Machine-learning estimates for possibly hypothetical materials (not simulated directly).

[ML-r²SCAN+rVV10] C2/m Hf2Te(001) on P63/mmc MoTe2(0001), fit 2 (remark: this method failed a lab check): ideal work of separation = 0.52 J m-2
[ML-r²SCAN+rVV10] D0a Cu₃Al (001)/rhombohedral Sb₂Te₂Se (0001) interface (remark: this method failed a lab check): ideal work of separation = 0.69 J m-2
[ML-r²SCAN+rVV10] cubic CaO (100)/rhombohedral Sr₃P₂O₈ (011̄2) interface, coincidence cell 2 (remark: this method failed a lab check): ideal work of separation = 0.67 J m-2
[ML-r²SCAN+rVV10] Cu3Au-type VIr₃ (110)/orthorhombic Si₂N₂O (110) interface, coincidence cell 2 (remark: this method failed a lab check): ideal work of separation = 2.75 J m-2